# Neural-network predictions for possibly hypothetical materials (not first-principles results)

Ba32MgAg24Pd7 [I-4m2] by ML-r2SCAN => bulk modulus −V(∂P/∂V) 23 GPa
LiSrInF6 [P-31c] by ML-r2SCAN => CB1–CB2 separation 0.72 eV
C16I16Rb2F6Ge2O6S4 [P-1] by ML-r2SCAN + spin-orbit coupling => k-linear spin-splitting coefficient of the valence band 0.0000 eV Å
AuSn4(010) [Ccce] grown on TiAl(101) [P4/mmm] by ML-r2SCAN+rVV10 => contact potential difference Φ(AuSn4) − Φ(TiAl) -0.10 eV
film of FePt(100) [P4/mmm] on Rb2Te(111) [Fm-3m] by ML-r2SCAN+rVV10 with HSE06 band edges (remark: this method failed a lab check) => hole Schottky barrier 2.25 eV
C16H10AgClN2Te4 [Pc] by ML-r2SCAN+rVV10 => VB1–VB2 splitting 0.013 eV
Mo4MnRh [P4/mmm] by ML-r2SCAN => ΘD 423 K
Ge4Sb2Te7 [R-3m] by ML-r2SCAN => pressure coefficient of the band gap dE_g/dP -130 meV/GPa